Surrogate-model predictions

When Cr_i in the +3 charge state in YF3 (orthorhombic) is calculated with ML-r2SCAN, the migration barrier is 1.86 eV.
We ran surrogate HSE06 on the Te_O substitutional defect next to Zn substituting for In in bixbyite In2O3 and found that its charge-conserving binding energy for Te_O(0) + Zn_In(-1) → Te_O–Zn_In(-1) is 0.81 eV.
We ran surrogate HSE06 on Sn on W's site next to interstitial S in bulk 2H-WS2 (remark: shallow levels aren't counted) and found that its E(0/-1) − E_VBM is 0.23 eV.
When Se on the O sublattice and one Cr atom in an interstitial position side by side in monoclinic HfO2 is calculated with estimated HSE06 (remark: shallow levels aren't counted), the 0/-1 charge-state transition energy above the VBM is 4.86 eV.
When the nearest-neighbour configuration of Li at a site normally held by Si and Li at a site normally held by Si in zircon, ZrSiO4 is calculated with estimated HSE06 (remark: shallow levels aren't counted), the -1/-2 thermodynamic level (from VBM) is 1.96 eV.
When the first-neighbour pair formed by the N-on-O substitution and substitutional Mo on the Ga site in beta-Ga2O3 (space group C2/m) is calculated with estimated HSE06 (remark: shallow levels aren't counted), the (+2/+1) level measured from the valence band maximum is 2.23 eV.
We ran ML-predicted HSE06 on a nearest-neighbor pair of tantalum in place of one gallium atom and boron replacing a gallium atom in zinc-blende GaAs (remark: shallow levels aren't counted) and found that its energy of the +2/+1 transition above the valence band top is 0.57 eV.
We ran surrogate HSE06 on the nearest-neighbour configuration of the P monovacancy and Y occupying one In site in zinc-blende InP and found that its binding energy (positive if they attract) (Y_In(0) + v_P(+1) → Y_In–v_P(+1)) is 0.3 eV.
We ran surrogate HSE06 on substitutional iron on the aluminum sublattice paired with a Mg_Al substitution in α-Al2O3 (remark: shallow levels aren't counted) and found that its transition level above valence band (+2/+1) is 0.16 eV.
We ran estimated HSE06 on substitutional sodium on the zirconium sublattice beside magnesium replacing a hafnium atom in HfZrO4 (space group Pc) (an ordered alloy) (remark: shallow levels aren't counted) and found that its -1/-2 thermodynamic level (from VBM) is 1.57 eV.
When the As_Ge-Be_Ge complex in diamond-cubic Ge (space group Fd-3m) is calculated with ML-estimated HSE06, the E_B (neutral) is 1.49 eV.
We ran surrogate HSE06 hybrid DFT on As on S's site next to interstitial vanadium (V, which isn't a vacancy) in 2H-MoS2 (space group P63/mmc) and found that its pair binding energy for n-type limit, EF = Ec (isolated defects minus complex) is 0.54 eV.
When Br on Si moving with a neighbouring V_Si carrying total charge +1 in silicon is calculated with surrogate HSE06, the migration barrier is 2.21 eV.
We ran estimated HSE06 on Li on Ge's site next to O on Si's site in zinc-blende SiGe (space group F-43m) (an ordered alloy) and found that its binding energy (Fermi level at mid-gap) is 2.5 eV.
When Bi_int in the +2 charge state in ZnSe (space group F-43m) (zinc-blende) is calculated with surrogate r2SCAN, the kinetic barrier to long-range diffusion is 1.14 eV.
When N on Te's site next to interstitial vanadium (V, which isn't a vacancy) in ZnTe (space group F-43m) is calculated with ML-HSE06 (remark: shallow levels aren't counted), the acceptor level (0/-) below E_c is 0.07 eV.
We ran surrogate DFT-HSE06 on Nb on Mg's site next to interstitial vanadium (V, which isn't a vacancy) in MgO (space group Fm-3m) (remark: shallow levels aren't counted) and found that its trap level E_t − E_v (+2/+1) is 4.57 eV.
We ran ML-predicted HSE06 on a nearest-neighbor pair of sulfur on the nitrogen site and silver replacing an aluminum atom in wurtzite AlN (space group P63mc) and found that its binding energy (positive if they attract) (between neutral defects) is 5.29 eV.
We ran ML-HSE06 on C on Y's site next to Mg on Y's site in cubic Y2O3 (space group Ia-3) and found that its charge-conserving binding energy for C_Y(-3) + Mg_Y(-1) → C_Y–Mg_Y(-4) is -0.15 eV.
When Li on C's site next to Ti on Si's site in 4H-SiC is calculated with ML-HSE06, the binding energy (positive if they attract) (Li_C(-1) + Ti_Si(0) → Li_C–Ti_Si(-1)) is 1.27 eV.
When the Zn_W-K_i complex in 2H-WSe2 is calculated with surrogate HSE06 (remark: shallow levels aren't counted), the E(+1/0) − E_VBM is 0.06 eV.
When C on O's site next to Te on O's site in α-quartz SiO2 is calculated with ML-estimated HSE06, the complex binding energy for total charge 0 is 1.6 eV.
We ran ML-estimated r2SCAN on migration of interstitial Cr in ZrO2 (space group P21/c) (monoclinic, charge +2) and found that its activation energy for migration is 2.72 eV.
When the +3 state of Cl_O–V_O pair in hexagonal La2O3 is calculated with ML-r2SCAN, the long-range migration barrier is 1.4 eV.
We ran surrogate HSE06 on Sr on Si's site next to a vacancy of N in sinoite (Si2N2O) (remark: shallow levels aren't counted) and found that its transition level above valence band (-2/-3) is 5.6 eV.
We ran estimated HSE06 on Ge_Ga + V_Ga complex carrying total charge 0 in zinc-blende GaSb and found that its migration barrier is 1.7 eV.
When Ti-site Ta with an adjacent Ti vacancy in TiC (rock-salt) is calculated with ML-estimated r2SCAN, the rate-limiting migration barrier is 5.67 eV.
We ran estimated r2SCAN on Lu_Al + V_Al complex in fcc Al and found that its migration barrier is 1.38 eV.
We ran ML-HSE06 on Mg on B's site next to Sr on B's site in bulk hexagonal BN (remark: shallow levels aren't counted) and found that its energy of the 0/-1 transition below the conduction band bottom is 2.95 eV.
When N on the C sublattice adjacent to O at a site normally held by C in diamond (C) is calculated with estimated HSE06, the energy lowering upon pairing, N_C(0) + O_C(-1) → N_C–O_C(-1) is 4.43 eV.
When the Li interstitial directly beside Sc occupying one Si site in β-Si3N4 is calculated with estimated HSE06 (remark: shallow levels aren't counted), the transition level above valence band (+1/0) is 0.04 eV.
When interstitial Mo atoms, q = +3 in zinc-blende GaP is calculated with ML-predicted r2SCAN, the migration barrier is 1.8 eV.